Estimated by a model fitted to DFT

At the ML-predicted HSE06 level, Ti on interstitial sites in charge state +1 in SiC (4H) shows a migration barrier of 3.08 eV.
At the surrogate r2SCAN level, platinum migration by the interstitial mechanism in ZrO2 in P42/nmc (tetragonal, charge +2) shows a rate-limiting migration barrier of 2.23 eV.
According to ML-predicted r2SCAN, interstitial He diffusion in AlAs in F-43m (zinc-blende, charge +2) has an activation energy for migration of 0.98 eV.
At the ML-predicted r2SCAN level, Br on interstitial sites carrying total charge -1 in YF3 (orthorhombic) shows a diffusion barrier of 0.79 eV.